amorphous Ni61Ge25Zr14 oxide was studied in ML-r²SCAN+rVV10 (remark: a learned potential made the glass), where its density equals 5.23 g/cm3.
Within ML-r²SCAN+rVV10, a-Ge16In37S47 (remark: a learned potential made the glass) is found to have a density of 4.78 g/cm3.